| crystal | symmetry | theory | estimated Eg (with SOC) [eV] |
|---|---|---|---|
| orthorhombic CuAu8Sn2 | Immm, orthorhombic | ML-r2SCAN | 0.0 |
| orthorhombic C17H18OS2 | Iba2, orthorhombic | ML-GW (G0W0 from r2SCAN) | 5.2 |